Crystal & Space group & Functional & Ratio of absorption cross-section to particle volume for a small sphere suspended in water at wavelengths of 700 to 1350 nm [μm²/μm³] \\
\hline
Zn3In3FeNiPd4 & Cmc21 & ML-r2SCAN meta-GGA & 4.51 \\